Estimated by a model fitted to DFT

An extra, interstitial F atom beside a Te_O substitution in monoclinic HfO2 [P21/c] was studied in ML-HSE06, where its binding energy (positive if they attract) (Te_O(+4) + F_i(-1) → Te_O–F_i(+3)) equals 2.43 eV.
One Pt atom in place of a host Si atom directly beside a single Be interstitial in 4H-SiC was studied in estimated HSE06, where its neutral complex dissociation energy equals 3.21 eV.